Output of a DFT surrogate for possibly hypothetical materials (not calculations)

When ScSbSe2 (space group R-3m) is calculated with ML-r2SCAN+rVV10, the formation energy with SOC is -1.18 eV per atom.